Compound & Symmetry & Theory & Estimated band gap [eV] \\
\hline
intermetallic La2Au4RhZn & Amm2 & ML-DFT (r2SCAN) & 0.00 \\
Zr3InC (zirconium indium carbide) & Pm-3m & ML-DFT (r2SCAN) & 0.00 \\